compound	space group	theory	free-carrier plasma frequency [eV]
tetragonal Pd2CuZn3	P4/mmm, tetragonal	ML-DFT (r2SCAN)	7.3
hexagonal GdCuIn	P-62m, hexagonal	ML-DFT (r2SCAN)	3.1
VPd6Au2	P-62m	ML-DFT (r2SCAN)	3.4
monoclinic Zr3Pd2PtSe11	C2/m, monoclinic	ML-DFT (r2SCAN)	1.6